Estimated by a model fitted to DFT

ceria (CeO2) [Fm-3m], nearest-neighbour configuration of one Cu atom in an interstitial position and a single Cl interstitial / estimated HSE06 (remark: shallow levels aren't counted) / location of ε(+4/+3) above the valence band edge: 0.4 eV
cubic GaSb, complex of Ga in place of one Sb atom and an O_Sb substitution / ML-HSE06 / binding energy of the -1 complex: 0.58 eV
LiTaO3 [R3c], +1 state of Ga in interstitial configuration, rhombohedral / surrogate r2SCAN / migration enthalpy: 1.06 eV
wurtzite GaN, C_N-Y_Ga pair / surrogate HSE06 (remark: shallow levels aren't counted) / transition level above valence band (+3/0): 0.31 eV
C [Fd-3m], Ni_i interstitial beside substitutional Ag on the C sublattice / surrogate HSE06 (remark: shallow levels aren't counted) / ε(-1/-2) − E_V: 3.84 eV
diamond cubic Si [Fd-3m], Pt on Si's site next to interstitial Fe / surrogate HSE06 / binding energy (positive if they attract) (Pt_Si(0) + Fe_i(+1) → Pt_Si–Fe_i(+1)): 0.71 eV
Cu2O [Pn-3m], iron migration by the interstitial mechanism, cuprite, charge +3 / ML-estimated r2SCAN / hopping barrier for long-range diffusion: 0.54 eV
cubic BN, vacant N site with substitutional F on the N site as its nearest neighbour / surrogate HSE06 / stabilization energy of the pair in F_N(+1) + v_N(+1) → F_N–v_N(+2): 0.05 eV
α-quartz GeO2 [P3121], 1NN complex of the K-on-Ge substitution with Ga substituting for Ge / ML-HSE06 (remark: shallow levels aren't counted) / energy of the 0/-1 transition above the valence band top: 2.1 eV
α-Al2O3 [R-3c], single C atom replacing Al with Na occupying one Al site as its nearest neighbour / ML-estimated HSE06 (remark: shallow levels aren't counted) / depth of the 0/-1 level below the CBM: 6.63 eV
rutile SnO2, Te(i)^+2 / surrogate HSE06 / energy barrier for diffusion (excluding formation): 1.05 eV
SiO2 [P3221], diffusing H interstitials with charge -1, α-quartz / ML-estimated HSE06 / diffusion barrier: 0.72 eV
monoclinic HfO2 [P21/c], Nb on Hf's site next to interstitial vanadium (V, which isn't a vacancy) / ML-estimated HSE06 / E_bind for (Nb_Hf–vanadium_i)^{+3} from Nb_Hf^{+1} + vanadium_i^{+2} (energy released on pairing): -0.33 eV
4H-SiC [P63mc], first-neighbour pair formed by N at a site normally held by C and a single Bi atom replacing Si / surrogate HSE06 / binding energy (positive if they attract) (between neutral defects): 2.27 eV
ZrN [Fm-3m], vacancy-mediated Re_Zr (V_Zr partner), rock-salt / surrogate r2SCAN / migration barrier: 4.03 eV
MgO [Fm-3m], Sn on the Mg sublattice with the O monovacancy as its nearest neighbour / ML-predicted HSE06 (remark: shallow levels aren't counted) / E(+1/0) − E_VBM: 4.79 eV
BeO [P63mc], Pt_int in the +1 charge state, wurtzite / ML-predicted r2SCAN / energy barrier for diffusion (excluding formation): 0.94 eV
ZnSe [F-43m], interstitial Sn with charge 0, zinc-blende / ML-estimated r2SCAN / long-range migration barrier: 0.81 eV
crystalline InGaZnO4, with Ga and Zn ordered in rows, substitutional W on the Zn site directly beside B at a site normally held by Ga / ML-HSE06 / complex binding energy, B_Ga(0) + W_Zn(+4) → B_Ga–W_Zn(+4): 0.41 eV
cubic Y2O3, substitutional potassium on the yttrium sublattice next to nickel substituting for yttrium / surrogate HSE06 (remark: shallow levels aren't counted) / thermodynamic charge transition level (-3/-4) from the valence band: 5.11 eV
monoclinic ZrO2 [P21/c], La on Zr's site next to Na on Zr's site / ML-predicted HSE06 / E_B (neutral): 1.47 eV
rhombohedral LaAlO3, first-neighbour pair formed by Sr at a site normally held by Al and substitutional As on the La site / ML-predicted HSE06 (remark: shallow levels aren't counted) / ε(-1/-3) measured down from the conduction band edge: 1.3 eV
ZnO [P63mc], migration of interstitial In, wurtzite, charge +3 / surrogate r2SCAN / energy barrier for diffusion (excluding formation): 1.16 eV
Hf0.5Zr0.5O2 in hafnia's polar orthorhombic form, with Hf and Zr in alternate (001) planes, W at a site normally held by Hf next to Mn at a site normally held by Zr / surrogate HSE06 / pair binding energy (Mn_Zr(-3) + W_Hf(0) → Mn_Zr–W_Hf(-3)): 0.31 eV